Surrogate-model predictions

We ran surrogate HSE06 on the complex formed by a N interstitial and a Fe interstitial in diamond (carbon) and found that its binding energy E_b (positive means attraction) for n-type limit, E_F = E_c is 1.8 eV.
We ran ML-HSE06 on Cu on Ga's site next to In on Ga's site in beta-Ga2O3 (C2/m) and found that its binding energy E_b (positive means attraction) for (Cu_Ga–In_Ga)^-2 from Cu_Ga^-2 + In_Ga^0 is 0.02 eV.
We ran surrogate HSE06 on the complex formed by a substitutional As impurity at the O site and an Al antisite on the O site in α-aluminium oxide (#167) (remark: shallow levels aren't counted) and found that its charge-state transition level (-1/-2) referenced to the VBM is 5.74 eV.
When the complex formed by a Li interstitial and a substitutional F impurity at the C site in 4H-carborundum is calculated with ML-estimated HSE06, the binding energy E_b (positive means attraction) for p-type limit, E_F = E_v is -1.04 eV.
We ran ML-estimated HSE06 on the complex formed by a Ni interstitial and a substitutional C impurity at the Ti site in anatase titanium(IV) oxide and found that its binding energy E_b (positive means attraction) for E_F = E_v + E_g/2 is 0.91 eV.
We ran surrogate HSE06 on the complex formed by a substitutional Zn impurity at the Ga site and a substitutional W impurity at the Ga site in zinc-blende gallium monoarsenide (remark: shallow levels aren't counted) and found that its charge-state transition level (+2/+1) referenced to the VBM is 0.42 eV.
We ran ML-estimated HSE06 on the complex formed by the Si self-interstitial and a substitutional P dopant in diamond cubic elemental silicon (#227) (remark: shallow levels aren't counted) and found that its charge-state transition level (0/-1) under the CBM is 0.31 eV.
We ran ML-predicted HSE06 on the complex formed by a vacant Al site and a substitutional Fe impurity at the Al site in wurtzite aluminium nitride and found that its binding energy E_b (positive means attraction) for p-type limit, E_F = E_v is -0.23 eV.
We ran ML-HSE06 on the complex formed by a substitutional Na impurity at the Mg site and a substitutional La impurity at the Mg site in magnesium monoxide (MgO) (#225) and found that its binding energy E_b (positive means attraction) for (La_Mg–Na_Mg)^0 from La_Mg^+1 + Na_Mg^-1 is 0.43 eV.
When the complex formed by a F interstitial and a substitutional N impurity at the O site in A-lanthanum(III) oxide is calculated with ML-HSE06, the binding energy E_b (positive means attraction) for (N_O–F_i)^+4 from N_O^+5 + F_i^-1 is 1.91 eV.
We ran ML-predicted HSE06 on Be on Zn's site next to Cu on Zn's site in wurtzite ZnO (P63mc) and found that its binding energy E_b (positive means attraction) for neutral pair from neutral constituents is 0.12 eV.
We ran ML-HSE06 on the complex formed by a substitutional I impurity at the O site and a substitutional Al impurity at the Hf site in monoclinic hafnium dioxide (remark: shallow levels aren't counted) and found that its charge-state transition level (+2/0) referenced to the VBM is 1.53 eV.